ZnMgO$_2$ in R$\bar{3}$m, Pd$_{\mathrm{Mg}}$, defect formation energy minimized over growth conditions by ML-r2SCAN with HSE06 band edges (remark: further charges may be stable) => midgap formation energy 1.0 eV
BiYCs$_2$Te in Pbcm, Ba$_{\mathrm{Cs}}$ by an ML model of the study of a defect (r2SCAN, against HSE06's band edges, with one trapped carrier's self-interaction removed) (remark: further charges may be stable) => defect formation energy at mid-gap under the most favorable growth conditions 0.3 eV
zinc germanium diarsenide (ZnGeAs$_2$) in I$\bar{4}$2d, H$_{\mathrm{i}}$ by an ML model of the study of a defect (r2SCAN, against HSE06's band edges) (remark: further charges may be stable) => defect formation energy at mid-gap under the most favorable growth conditions 1.8 eV
Li2YPuS4 in Pnma, Li vacancy, in the growth that favours it most by ML-r2SCAN with HSE06 band edges (remark: further charges may be stable) => midgap formation energy 0.3 eV
elemental boron (B) in R$\bar{3}$m, Al$_{\mathrm{B}}$, defect formation energy minimized over growth conditions by ML-r2SCAN with HSE06 band edges (remark: further charges may be stable) => midgap formation energy 2.2 eV
ScBi$_3$S$_6$ in P2$_1$/c, V$_{\mathrm{S}}$, defect formation energy minimized over growth conditions by ML-r2SCAN+rVV10 with HSE06 band edges (remark: further charges may be stable) => midgap formation energy 0.5 eV
ZnNiGe$_2$P$_4$ in I$\bar{4}$, V$_{\mathrm{P}}$, defect formation energy minimized over growth conditions by ML-r2SCAN with HSE06 band edges (remark: further charges may be stable) => midgap formation energy 1.5 eV
LaLuO3 in Pnma, Mg on Lu's site, in the growth that favours it most by ML-r2SCAN with HSE06 band edges (remark: further charges may be stable) => midgap formation energy -1.0 eV
CdBe$_5$O$_6$ in C2/m, F$_{\mathrm{O}}$, defect formation energy minimized over growth conditions by ML-r2SCAN with HSE06 band edges (remark: further charges may be stable) => midgap formation energy 0.6 eV
V$_3$AlO$_9$ in C2/c, Cl$_{\mathrm{O}}$, defect formation energy minimized over growth conditions by ML-r2SCAN with HSE06 band edges (remark: further charges may be stable) => midgap formation energy 0.6 eV
RuNbSb in F$\bar{4}$3m, Se$_{\mathrm{Sb}}$, defect formation energy minimized over growth conditions by ML-r2SCAN with HSE06 band edges (remark: further charges may be stable) => midgap formation energy 0.7 eV
Al$_2$CdAs$_2$Te in Cmc2$_1$, N$_{\mathrm{As}}$, defect formation energy minimized over growth conditions by ML-r2SCAN+rVV10 with HSE06 band edges (remark: further charges may be stable) => midgap formation energy 2.0 eV
ruthenium diphosphide (RuP$_2$) in Pnnm, O$_{\mathrm{P}}$, defect formation energy minimized over growth conditions by ML-r2SCAN with HSE06 band edges (remark: further charges may be stable) => midgap formation energy 2.1 eV
AlIn$_3$Sb$_4$ in P$\bar{4}$3m, In$_{\mathrm{i}}$, defect formation energy minimized over growth conditions by ML-r2SCAN+rVV10 with HSE06 band edges (remark: further charges may be stable) => midgap formation energy 1.8 eV
sodium lanthanum disulfide (NaLaS$_2$) in R$\bar{3}$m, V$_{\mathrm{Na}}$, defect formation energy minimized over growth conditions by ML-r2SCAN+rVV10 with HSE06 band edges (remark: further charges may be stable) => midgap formation energy 0.6 eV
MgS in Fm-3m, Al on Mg's site, in the growth that favours it most by ML-r2SCAN with HSE06 band edges (remark: further charges may be stable) => midgap formation energy 0.1 eV
Zn$_5$SrO$_6$ in C2/m, Mn$_{\mathrm{Zn}}$, defect formation energy minimized over growth conditions by ML-r2SCAN with HSE06 band edges (remark: further charges may be stable) => midgap formation energy -0.6 eV
InGa2CrSe6 in C2/c, interstitial H, in the growth that favours it most by ML-r2SCAN with HSE06 band edges (remark: further charges may be stable) => midgap formation energy 1.3 eV
stannic selenide (SnSe$_2$) in I$\bar{4}$2d, In$_{\mathrm{Sn}}$, defect formation energy minimized over growth conditions by ML-r2SCAN with HSE06 band edges (remark: further charges may be stable) => midgap formation energy 0.3 eV
tellurium(IV) oxide (TeO$_2$) in P4$_1$2$_1$2, Li$_{\mathrm{i}}$, defect formation energy minimized over growth conditions by ML-r2SCAN with HSE06 band edges (remark: further charges may be stable) => midgap formation energy 0.9 eV
Al$_7$InSb$_8$ in C2, H$_{\mathrm{i}}$ by an ML model of the study of a defect (r2SCAN+rVV10, against HSE06's band edges) (remark: further charges may be stable) => defect formation energy at mid-gap under the most favorable growth conditions 1.6 eV
BAsO$_3$ in P2$_1$/c, N$_{\mathrm{O}}$, defect formation energy minimized over growth conditions by ML-r2SCAN with HSE06 band edges (remark: further charges may be stable) => midgap formation energy 2.4 eV
NaGe$_3$SbTe$_2$Se$_3$ in P2$_1$/c, Na$_{\mathrm{i}}$, defect formation energy minimized over growth conditions by ML-r2SCAN+rVV10 with HSE06 band edges (remark: further charges may be stable) => midgap formation energy 1.0 eV
SiAs$_2$Se$_4$ in R$\bar{3}$m, V$_{\mathrm{Se}}$, defect formation energy minimized over growth conditions by ML-r2SCAN+rVV10 with HSE06 band edges (remark: further charges may be stable) => midgap formation energy 0.8 eV
minrecordite CaZnC$_2$O$_6$, Mn$_{\mathrm{Zn}}$, defect formation energy minimized over growth conditions by ML-r2SCAN with HSE06 band edges (remark: further charges may be stable) => midgap formation energy -0.2 eV
Sn$_3$GeO$_5$ in P2$_1$, Cs$_{\mathrm{i}}$ by an ML model of the study of a defect (r2SCAN, against HSE06's band edges) (remark: further charges may be stable) => defect formation energy at mid-gap under the most favorable growth conditions 3.5 eV
Sn2Te5 in C2/m, interstitial O by an ML model of the study of a defect (r2SCAN+rVV10, against HSE06's band edges) (remark: further charges may be stable) => defect formation energy at mid-gap under the most favorable growth conditions 1.0 eV
calcium titanium trioxide (CaTiO$_3$) in Pnma, H$_{\mathrm{i}}$ by an ML model of the study of a defect (r2SCAN, against HSE06's band edges) (remark: further charges may be stable) => defect formation energy at mid-gap under the most favorable growth conditions 0.1 eV
zinc orthosilicate (Zn$_2$SiO$_4$) in Pbca, Al$_{\mathrm{Si}}$ by an ML model of the study of a defect (r2SCAN, against HSE06's band edges) (remark: further charges may be stable) => defect formation energy at mid-gap under the most favorable growth conditions 1.5 eV
Sr$_4$SiP$_4$ in P$\bar{4}$3n, O$_{\mathrm{P}}$, defect formation energy minimized over growth conditions by ML-r2SCAN with HSE06 band edges (remark: further charges may be stable) => midgap formation energy 1.4 eV
Zn$_2$SeS in P$\bar{4}$m2, F$_{\mathrm{Se}}$, defect formation energy minimized over growth conditions by ML-r2SCAN with HSE06 band edges (remark: further charges may be stable) => midgap formation energy 1.0 eV
ferroelectric orthorhombic zirconium(IV) oxide, Ga$_{\mathrm{i}}$ by an ML model of the study of a defect (r2SCAN, against HSE06's band edges) (remark: further charges may be stable) => defect formation energy at mid-gap under the most favorable growth conditions 2.7 eV